Machine-learning estimates, not calculations

At the ML-predicted HSE06 level, diffusing I interstitials in charge state +3 in Al2O3 (corundum) shows a migration enthalpy of 2.86 eV.